# Estimates from a network trained on simulations

Calculations on O5 S2 Sb2 (No. 10) with ML-r2SCAN+U yield an energy of formation of -1.17 eV/atom.
Calculations on Ag1 O9 Sc6 (No. 10) with ML-r²SCAN yield an energy of formation of -3.40 eV/atom.
With ML-r²SCAN, we obtain for P2 Pt2 Ta1 (No. 164) an energy of formation of -0.58 eV/atom.
Calculations on Ca2 Ge1 Hg12 Sr1 Te16 (No. 119) with ML-r²SCAN yield an energy of formation of -0.45 eV/atom.
Calculations on B2 Ru1 V2 (No. 127) with ML-r²SCAN yield an energy of formation of -0.69 eV/atom.
Calculations on Ta24 Ti1 W7 (No. 69) with ML-PBEsol yield an energy of formation of -0.02 eV/atom.
With ML-r²SCAN, we obtain for Be1 I12 Y6 (No. 2) an energy of formation of -1.38 eV/atom.
With ML-r²SCAN, we obtain for Ir19 P12 Y5 (No. 189) an energy of formation of -0.90 eV/atom.